Machine-learning estimates, not calculations

ML-r²SCAN+rVV10 predicts that a P63/mmc Os(0001)/P-31m SrSb2O6(10-11) stack (remark: this method failed a lab check: work of separation) has a work of separation W_sep of 1.71 J/m².
ML-r²SCAN+rVV10 predicts that an I41/amd Sn(101)/P63/mmc WSe2(0001) stack (remark: this method failed a lab check: work of separation) has a work of separation W_sep of 0.38 J/m².
ML-r²SCAN+rVV10 predicts that a Pbam Bi2Al4O9(001)/I-42m Cu2CdSnS4(001) stack has a work of separation W_sep of 0.39 J/m².
ML-r²SCAN+rVV10 predicts that Pm-3m LiTl(110) on P4/mmm TiAlN2(001) [rock salt (100)] has a work of separation W_sep of 1.33 J/m².
ML-r²SCAN+rVV10 gives a Cmcm YSi(111)/P4/nmm LaSF(001) stack (remark: this method failed a lab check: work of separation) a work of separation W_sep of 0.99 J/m².
ML-r²SCAN+rVV10 gives a P-3m1 Ti2O(10-10)/P-3m1 MgCl2(0001) stack (remark: this method failed a lab check: work of separation) a work of separation W_sep of 0.39 J/m².
ML-r²SCAN+rVV10 predicts that a Fd-3m LaMg2(110)/Fm-3m ZrO2(110) stack (remark: this method failed a lab check: work of separation) has a work of separation W_sep of 1.98 J/m².
ML-r²SCAN+rVV10 gives a Pm-3m ScPd3(100)/P21/c Ca3WO6(001) stack (remark: this method failed a lab check: work of separation) a work of separation W_sep of 2.15 J/m².
ML-r²SCAN+rVV10 predicts that an I4/mmm In(101)/P4/nmm ThOS(001) stack (remark: this method failed a lab check: work of separation) has a work of separation W_sep of 0.53 J/m².
ML-r²SCAN+rVV10 gives a P63/mmc Ti(10-10)/R-3m RbTmS2(10-11) stack (remark: this method failed a lab check: work of separation) a work of separation W_sep of 1.52 J/m².
ML-r²SCAN+rVV10 gives a P21/c MoO2(010)/I41md NbP(001) stack a work of separation W_sep of 3.08 J/m².
ML-r²SCAN+rVV10 gives a P213 CoSi(110)/Pnma IrSi(101) stack a work of separation W_sep of 3.32 J/m².
ML-r²SCAN+rVV10 gives a C2/c Ta2O5(100)/R-3m RbTbS2(10-14) stack a work of separation W_sep of 0.65 J/m².
ML-r²SCAN+rVV10 predicts that Fm-3m Au(100) on P63/m Nb3Se4(10-10) has a work of separation W_sep of 1.61 J/m².
ML-r²SCAN+rVV10 gives the V(110)/Ca-terminated CaZrO3(010) interface (remark: this method failed a lab check: a work of adhesion's change between two substrates) a work of separation W_sep of 1.61 J/m².
ML-r²SCAN+rVV10 predicts that a R-3m KLaS2(10-14)/F-43m TiCoSb(110) stack has a work of separation W_sep of 0.94 J/m².
ML-r²SCAN+rVV10 predicts that a P42/mnm RuO2(100)/Fm-3m Au(111) stack has a work of separation W_sep of 0.91 J/m².
ML-r²SCAN+rVV10 predicts that Pm-3m ThTe(111) on Fd-3m NdMg2(111) has a work of separation W_sep of 1.86 J/m².
ML-r²SCAN+rVV10 gives Im-3m V(100) on Im-3m Cr(111) a work of separation W_sep of 4.09 J/m².
ML-r²SCAN+rVV10 predicts that a P63mc CuI(0001)B/P63/mmc Li3P(0001) stack has a work of separation W_sep of 0.29 J/m².
ML-r²SCAN+rVV10 gives a Fm-3m Pb(100)/P-421m BaS3(100) stack (remark: this method failed a lab check: work of separation) a work of separation W_sep of 0.5 J/m².
ML-r²SCAN+rVV10 gives a P6422 TaSi2(10-11)/Cmcm Y3Ge4(001) stack a work of separation W_sep of 2.32 J/m².
ML-r²SCAN+rVV10 gives an I-42d CdSnAs2(100)/Pnnm CaCl2(010) stack a work of separation W_sep of 0.33 J/m².
ML-r²SCAN+rVV10 gives an I4/mmm WSi2(001)/Fm-3m TaC(100) stack a work of separation W_sep of 3.75 J/m².